Estimated by a model fitted to DFT

formula & method & remark & work of separation [J/m²] \\
\hline
film of silver subfluoride (01$\bar{1}$1) [P$\bar{3}$m1] on cesium auride (110) [Pm$\bar{3}$m] & surrogate r²SCAN+rVV10 & this method failed a lab check: work of separation & 0.9 \\
film of LuPd(100) [Pm$\bar{3}$m] on zirconium digermanide (021) [Cmcm] & surrogate r²SCAN+rVV10 & - & 2.9 \\
Fm-3m HfO2(110) on Pm-3m SrZrO3(110) & surrogate r²SCAN+rVV10 & - & 1.8 \\
Fm-3m PbSe(110) on Pnma SrCaGe(100) & surrogate r²SCAN+rVV10 & - & 1.1 \\